These notes report only estimates from a machine-learned model of what the named methods would give, not calculations or measurements. Some random noise has been added.

What does estimated r2SCAN give for the segregation energy of Fe at an interstitial site at the interface of Nb2Se on Si(001) (remark: an idealized interface)? about -1.2 eV.
If estimated r2SCAN is used for ScGe on SiGe(001) with Sn on the Si sublattice at the interface (remark: an idealized interface), the resulting segregation energy is 0.2 eV.
Note on the Sc5Pb3 (relaxed from COD 2310215)/Ge(001) heterointerface hosting S at a site normally held by Ge (remark: an idealized interface): segregation energy (dopant energy at the best interface site minus that inside the semiconductor) with estimated r2SCAN is -3.74 eV.
Estimated r2SCAN | an interstitial Ni atom sitting between the Ru (hcp) film and the Si(110) surface (remark: an idealized interface) | bulk-to-interface transfer energy (dopant energy at the best interface site minus that in the semiconductor) | about -1.79 eV
Evaluating the interface segregation energy for Se on the Si sublattice at the Si(110) face beneath a layer of PtTe2 (remark: an idealized interface) with estimated r2SCAN gives about -2.29 eV.
Density functional theory with estimated r2SCAN puts the interface segregation energy for PtSi on Ge(111) with a substitutional Mg atom at the interface (remark: an idealized interface) at -2.2 eV.
Property: solute segregation energy (energy with the dopant at its preferred interface site less that with it in the semiconductor); system: an interstitial Mo atom at the interface of NbNi3 (relaxed from COD 1522733) on Si(111) (remark: an idealized interface); estimated r2SCAN value: -2.0 eV.
Here the dopant segregation energy (positive if the dopant prefers the semiconductor interior to every interface site) for the ScGa (relaxed from COD 2310243)/SiGe(110) interface with Sb on a host lattice site (remark: an idealized interface) is given by estimated r2SCAN as -0.54 eV.
Modelling Bi substituting for Si at the junction of Sr (fcc) and Si(111) (remark: an idealized interface) with estimated r2SCAN, one finds that the segregation energy (minimum dopant energy over interface sites minus its energy within the semiconductor) is about -1.4 eV.
With exchange and correlation described by estimated r2SCAN, the segregation energy (minimum dopant energy over interface sites minus its energy within the semiconductor) for one Cr atom in an interstitial position at the interface of Si(110) with an overlayer of Sr (remark: an idealized interface) is -1.50 eV.
In the estimated r2SCAN description of an interface between NbGe2 and Si(111) containing interstitial Ru (remark: an idealized interface), the dopant segregation energy (best interface site relative to the semiconductor interior, negative if the interface is preferred) is -2.1 eV.
